Estimates, from a fitted model

# ML-estimated highest Raman-active frequency [wavenumbers]; ML-estimated formation enthalpy [eV per atom]; ML-estimated volume per atom [Å³]
magnesium germanium arsenide = 310 -0.34 24
As1 Ge1 Mg1 P2 Tb1 = 380 -0.80 22
C2 Cs1 Fe1 (P4₂/mmc) = 1600 0.13 23
La2 S6 Ta3 = 380 -1.63 21
NiS₀.₇Se₁.₃ = 380 -0.38 17.0
ScVSi3 = 460 -0.62 14.9
DyNiO3 = 590 -2.53 10.6
RbCu3ClO3 = 670 -1.05 17.6
SnCl4 = 400 -1.07 32
thallium hexafluorogermanate (Fm3̄m) = 590 -2.35 17.2
Ge2 O6 Sr1 Zn1 = 880 -2.27 12.8
Cd1 Cl8 Na6 = 230 -1.96 24
As1 C2 Cu1 = 1400 0.53 15.6
Cr1 O7 V1 W1 = 1000 -2.27 13.9
Er1 Ni2 Sb1 Te6 = 220 -0.50 26
NaLi2 = 290 -0.01 27